* In2 Mg1 Ni1 [#63]: ML-DFT (r2SCAN) plasma energy 5.45 eV
* As1 H2 O4 Rb1 [#43]: ML-DFT (r2SCAN) clamped-ion dielectric permittivity ε(∞) 2.40
* aluminum silicon yttrium oxide glass (Al0.4Si0.31Y0.29O1.655): an ML model of a learned potential density ρ 3.44 g/cm^3
* Pd(001) on Ti-terminated Ti3SiC2(0001): ML-r2SCAN+rVV10 (remark: this method failed a lab check) interfacial work of separation 5.77 J/m2
* SrTh2B2O8 [R-3m], O migration by the vacancy mechanism, charge: -2, path: the easiest: ML-HSE06 on a learned potential's paths activation barrier for hopping 0.51 eV
* beta-NaGaO2: ML-DFT (r2SCAN) hole effective mass mp* 3.8 m_0
* TiB2 on GaN(0001): ML-DFT (r2SCAN) interfacial energy 0.95 J/m2
* Ge-Te-Se-In glass (17 at.% Te, 16 at.% Se and 5 at.% In, balance Ge): ML-r2SCAN with HSE06's shift (remark: a learned potential made the glass; this method failed a lab check) predicted Tauc bandgap Eg 0.38 eV
* Cu1 Fr1 Mg1 Se2 [#67], Mg-on-Fr antisite (Mg_{Fr}): ML-hybrid DFT (HSE06) (remark: further charges may be stable) acceptor ionization energy (0/−) 2.21 eV
* Al1 In3 Ni3(11-20) [#160]: an ML model of the study of adsorption in HSE06+D4 (starting from r2SCAN's structures) adsorption energy ΔE_H calculated with HSE06+D4 -0.61 eV
* Bi2 O7 Ti2 [#19], Te replacing Bi (Te_{Bi}): ML-hybrid DFT (HSE06) (remark: further charges may be stable) (+/0) CTL above the VBM 3.16 eV
* Ba3Pd2 [P4/mbm]: ML-DFT (r2SCAN) bulk modulus 26.1 GPa
* NbV2N [Cmcm], (021) surface: ML-DFT (r2SCAN) energy of hydrogen adsorption with the regularized-restored SCAN (r²SCAN) functional -1.23 eV
* InAs/ZnCdSe (31.25% Zn) heterojunction (substrate: In0.625Ga0.375P(110)): ML-HSE06 with spin–orbit coupling (remark: this method failed a lab check) band offset VBM(InAs) − VBM(Zn0.3125Cd0.6875Se) 1.03 eV
* amorphous Se53C36Al11 oxide: ML-r2SCAN+rVV10 (remark: a learned potential made the glass) tensile modulus 39.5 GPa
* tin zirconium silicon gallium oxide glass (Sn0.49Zr0.23Si0.17Ga0.11O1.945): ML-r2SCAN+rVV10 (remark: a learned potential made the glass) energy of formation ΔEf -2.38 eV/atom
* Br3 Fr1 Rb2 [#164]: ML-r2SCAN+rVV10 average electron effective mass 0.37 m_0
* Ho5Rh2O12 [C2/m]: ML-DFT (r2SCAN) shear modulus G 75 GPa
* amorphous La61K39 oxide: ML-r2SCAN+rVV10 (remark: a learned potential made the glass) tensile modulus 49.3 GPa
* CoAl(110) on 4H-structured SiC(10−10): ML-r2SCAN+rVV10 (remark: this method failed a lab check) interfacial work of separation 3.14 J/m2
* Te7Se3 glass: an ML model of a learned potential density ρ 5.46 g/cm^3
* S2 Si1 Te3 Y6 [#36]: ML-DFT (r2SCAN) plasma energy 2.53 eV
* GeSi4H2 [P-3m1]: ML-DFT (r2SCAN) clamped-ion dielectric permittivity ε(∞) 8.7
* Mg4Ag2Au3 [C2/m]: ML-DFT (r2SCAN) bulk modulus 87 GPa
* orthorhombic perovskite BaPbO3(001) covered by cubic BaF2(110): ML-r2SCAN+rVV10 with HSE06 band edges band offset VBM(BaF2) − VBM(BaPbO3) -3.13 eV
* LaCoSn2 [Cmcm], (011) surface: ML-DFT (r2SCAN) work function Φ 3.47 eV
* amorphous Si78Ba14B8 oxide: ML-DFT (r2SCAN) (remark: a learned potential made the glass) static k value 5.54
* Fe(110) on NbSi2(11−21): ML-r2SCAN+rVV10 (remark: this method failed a lab check) interfacial work of separation 4.14 J/m2
* O8 Pb1 Se2 Tl2 [#166]: ML-r2SCAN+rVV10 (remark: without LO-TO splitting) highest-frequency Γ mode without LO–TO splitting 875 cm⁻¹
* C4 Ca3 Co2 La1 Ni2(1 0 1) [#81]: ML-DFT (r2SCAN) surface energy 1.37 J/m2
* Al1 Ga2 N3 [#44], Si replacing Ga (Si_{Ga}), in the growth limit that most favours this defect: ML-r2SCAN with HSE06 band edges (remark: further charges may be stable) defect formation energy with EF halfway between the VBM and CBM -0.54 eV
* c-BN(110) with a TaIr3 overlayer: ML-DFT (r2SCAN) interfacial energy 4.29 J/m2